Properties predicted by machine learning (not simulated directly):

With ML-r²SCAN+rVV10 with HSE06 band edges, we obtain for a film of Al (111) on AlF3 (11−20) a φ_Bn of 1.41 eV.

Calculations on a film of TiN (001) on corundum-type Al2O3 (01−12) with ML-r²SCAN+rVV10 with HSE06 band edges yield a φ_Bn of 3.33 eV.

Calculations on Ir(001) on SnO(001) (litharge structure) with ML-r²SCAN+rVV10 with HSE06 band edges yield a φ_Bn of 0.08 eV.

With ML-r²SCAN+rVV10 with HSE06 band edges, we obtain for a film of Rh (111) on Sc2O3 (110) a φ_Bn of 2.66 eV.

With ML-r²SCAN+rVV10 with HSE06 band edges, we obtain for a film of W (110) on YAlO3 (100) a φ_Bn of 2.98 eV.

Calculations on a film of CuZn (110) on BaO (001) with ML-r²SCAN+rVV10 with HSE06 band edges yield a φ_Bn of 1.61 eV.

With ML-r²SCAN+rVV10 with HSE06 band edges, we obtain for a film of Pd (001) on SrSnO3 (001) a φ_Bn of 0.80 eV.

With ML-r²SCAN+rVV10 with HSE06 band edges, we obtain for Ta(110) on B2O3(01−11) (trigonal boria structure) a φ_Bn of 3.28 eV.

Calculations on Re(0001) on SiC(10−10) (4H structure) with ML-r²SCAN+rVV10 with HSE06 band edges yield a φ_Bn of 1.63 eV.

Calculations on a film of CoAl (110) on La-terminated La2SiO5 (010) with ML-r²SCAN+rVV10 with HSE06 band edges yield a φ_Bn of 2.35 eV.

Calculations on Sb(0001) on LaGaO3(100) (orthorhombic perovskite structure) with ML-r²SCAN+rVV10 with HSE06 band edges yield a φ_Bn of 2.23 eV.

With ML-r²SCAN+rVV10 with HSE06 band edges, we obtain for a film of CoAl (110) on PbF2 (111) a φ_Bn of 2.24 eV.

Calculations on TiAl(101) on YF3(001) (β-YF3 structure) with ML-r²SCAN+rVV10 with HSE06 band edges yield a φ_Bn of 3.34 eV.

With ML-r²SCAN+rVV10 with HSE06 band edges, we obtain for Bi(0001) on AlN(10−10) (wurtzite structure) a φ_Bn of 3.20 eV.

With ML-r²SCAN+rVV10 with HSE06 band edges, we obtain for a film of Pb (111) on BaF2 (111) a φ_Bn of 3.37 eV.

With ML-r²SCAN+rVV10 with HSE06 band edges, we obtain for a film of CuZn (110) on SrF2 (111) a φ_Bn of 3.59 eV.

Calculations on Ga(010) on ZrO2-ended BaZrO3(001) (cubic perovskite structure) with ML-r²SCAN+rVV10 with HSE06 band edges yield a φ_Bn of 1.49 eV.

Calculations on a film of Be (0001) on La2O3 (0001) with ML-r²SCAN+rVV10 with HSE06 band edges yield a φ_Bn of 2.31 eV.

With ML-r²SCAN+rVV10 with HSE06 band edges, we obtain for a film of Cu3Au (111) on polar orthorhombic hafnia-type HfO2 (100) a φ_Bn of 1.94 eV.

With ML-r²SCAN+rVV10 with HSE06 band edges, we obtain for a film of CoAl (110) on Si-terminated La2SiO5 (010) a φ_Bn of 2.18 eV.

With ML-r²SCAN+rVV10 with HSE06 band edges, we obtain for a film of Ir (001) on LiCl (001) a φ_Bn of 4.23 eV.

Calculations on a film of Sb (0001) on Hf-terminated SrHfO3 (010) with ML-r²SCAN+rVV10 with HSE06 band edges yield a φ_Bn of 3.36 eV.

Calculations on a film of Au (001) on La2O3 (0001) with ML-r²SCAN+rVV10 with HSE06 band edges yield a φ_Bn of 3.03 eV.

With ML-r²SCAN+rVV10 with HSE06 band edges, we obtain for a film of Hf (0001) on Mg-terminated KMgF3 (001) a φ_Bn of 3.30 eV.